Machine-learning estimates, not calculations

Crystal; Method; Remark; W_sep [J/m2]
ZrTe(11-20) [P-6m2] on top of In(110) [I4/mmm]; ML-r²SCAN+rVV10; -; 1.32
TaSb2(20-1) [C2/m] on top of NbB(111) [Cmcm]; ML-r²SCAN+rVV10; -; 2.3
TiRu(111) [Pm-3m] on top of Ba2HfS4(101) [I4/mmm]; ML-r²SCAN+rVV10; this method failed a lab check: work of separation; 2.35
Sr(001) in contact with baddeleyite-type ZrO2(111); ML-r²SCAN+rVV10; this method failed a lab check: a work of adhesion's change between two substrates; 0.83
WC(10-10) [P-6m2] on top of TiAl(101) [P4/mmm]; ML-r²SCAN+rVV10; -; 4.64
TiTc(110) [Pm-3m] on top of CdGeAs2(101) [I-42d]; ML-r²SCAN+rVV10; this method failed a lab check: work of separation; 2.62
NdPt2(110) [Fd-3m] on top of TiAl(001) [P4/mmm]; ML-r²SCAN+rVV10; -; 4.29
Ag3Sn(100) [Pmmn] on top of CaSO4(100) [Cmcm]; ML-r²SCAN+rVV10; this method failed a lab check: work of separation; 0.39
CrSb(10-10) [P63/mmc] on top of NiSi(001) [Pnma]; ML-r²SCAN+rVV10; -; 2
SrRuO3(010) [Pnma] on top of ErAs(100) [Fm-3m]; ML-r²SCAN+rVV10; -; 3.5
Hf(0001) in contact with LaGaO3(100); ML-r²SCAN+rVV10; this method failed a lab check: a work of adhesion's change between two substrates; 3.44
Mg(0001) [P63/mmc] on top of HfPdSn(110) [F-43m]; ML-r²SCAN+rVV10; this method failed a lab check: work of separation; 2.04
ThTe(110) [Pm-3m] on top of CaS(100) [Fm-3m]; ML-r²SCAN+rVV10; this method failed a lab check: work of separation; 0.66
LaB6(111) [Pm-3m] on top of Al4C3(0001) [R-3m]; ML-r²SCAN+rVV10; this method failed a lab check: work of separation; 0.93
TbZn(110) [Pm-3m] on top of Co2FeSi(110) [Fm-3m]; ML-r²SCAN+rVV10; -; 3.07
Na(111) [Im-3m] on top of YAlO3(110) [Pnma]; ML-r²SCAN+rVV10; this method failed a lab check: work of separation; 0.77
Fe(110) in contact with ZrSiO4(101); ML-r²SCAN+rVV10; this method failed a lab check: a work of adhesion's change between two substrates; 1.68
Pnma SrCO3(101) on P63mc AlN(11-20); ML-r²SCAN+rVV10; -; 1.12
Au(100) [Fm-3m] on top of HfH2(101) [I4/mmm]; ML-r²SCAN+rVV10; -; 2.88
LaMg3(100) [Fm-3m] on top of ScRh3(110) [Pm-3m]; ML-r²SCAN+rVV10; -; 3.87
Sr2Ru3O10(10-1) [C2/m] on top of GaP(100) [F-43m]; ML-r²SCAN+rVV10; this method failed a lab check: work of separation; 2.29
CuAu(101) in contact with VSi2(0001); ML-r²SCAN+rVV10; this method has passed no lab check, and failed one on pairs that react; 2.91
Fd-3m LaRh2(110) on I4/mcm V5Si3(110); ML-r²SCAN+rVV10; -; 4.03
Li(110) on Sn-ended Ti2SnC(0001) (211 MAX structure); ML-r²SCAN+rVV10; this method has passed no lab check, and failed one on pairs that react; 2.28
P42/mnm MnF2(100) on P42/mnm MgSb2O6(101); ML-r²SCAN+rVV10; -; 1.47
Fm-3m Pd(110) on R-3 CaSnO3(10-14); ML-r²SCAN+rVV10; this method failed a lab check: work of separation; 1.53
I4/mmm Ba4Sb2O(001) on Fm-3m Mg2Si(111); ML-r²SCAN+rVV10; -; 0.82
Pd(111) in contact with N-terminated tungsten carbide-type TaN(10−12); ML-r²SCAN+rVV10; this method has passed no lab check, and failed one on pairs that react; 2.41
Ru2Si(010) [Pnma] on top of BN(110) [F-43m]; ML-r²SCAN+rVV10; this method failed a lab check: work of separation; 2.06
Ga2O3(0001) [R-3c] on top of NaNO3(0001) [R-3c]; ML-r²SCAN+rVV10; -; 0.54
ScB12(100) [Fm-3m] on top of HfC(100) [Fm-3m]; ML-r²SCAN+rVV10; -; 3.17
HfSi(210) [Pnma] on top of Zr3GeO8(001) [I-42m]; ML-r²SCAN+rVV10; this method failed a lab check: work of separation; 1.98